ordered Mg0.5Cd0.5Te (I-42d), V_Mg defect | ML-r2SCAN+rVV10 with HSE06 band edges (remark: further charges may be stable) | trap level E_t − E_v (0/−): 0.83 eV
CdGa26P26S (R3m), V_Cd^{0} defect, Cd-rich | ML-r²SCAN | ΔE_f: 2.60 eV
a-Fe68B20Cr6Mo6 | ML-r²SCAN (remark: a learned potential made the glass) | formation energy: 0.09 eV per atom
Ti7CuMoC3 (P4/mmm) | ML-r²SCAN | shear modulus: 91 GPa
melt-quenched amorphous Si0.89La0.11O1.013N0.621 | ML-HSE (remark: a learned potential made the glass) | predicted band gap E_g including band-tail states: 4.42 eV
film of crystalline HfTiN2 on a-HfO2 | ML-r²SCAN (remark: a learned potential made the glass) | unrelaxed W_sep: 2.40 J m⁻²
P-3m1 Sb2Te(0001) on P-3m1 SrZn2As2(0001) | ML-r2SCAN+rVV10 (remark: this method failed a lab check) | separation work: 0.49 J m⁻²
Nb2O8Sr3 (R-3m) | ML-r²SCAN | mean linear CTE at room temperature: 13.7 ×10⁻⁶ K⁻¹
In4Si(10-12) surface (P-3m1) | ML-r²SCAN | WF: 3.97 eV
Ag2HgSiSe2S2 (C2), Ag vacancy, in the growth that favours it most | ML-r2SCAN+rVV10 with HSE06 band edges (remark: further charges may be stable) | defect formation energy at mid-gap: 0.21 eV
Cr(110)/TaB(101) (CrB type) | ML-r2SCAN+rVV10 (remark: this method failed a lab check) | ideal work of separation (W_sep): 4.33 J m⁻²
melt-quenched amorphous 87TeO2·13SnO2 | ML-r2SCAN+rVV10 (remark: a learned potential made the glass) | density ρ: 5.66 g/cc